Estimated by a model fitted to DFT

## 4H-SiC (P63mc), Sb_C-Ti_Si complex
surrogate HSE06 results
binding energy, neutral complex from neutral partners: 1.32 eV

## HfO2, Fe interstitial with charge 0, monoclinic
ML-r2SCAN results
kinetic barrier to long-range diffusion: 2.34 eV

## α-Al2O3, strontium at an aluminum site next to a sodium interstitial
estimated HSE06 results
pair binding energy for a Fermi level at mid-gap: 0.66 eV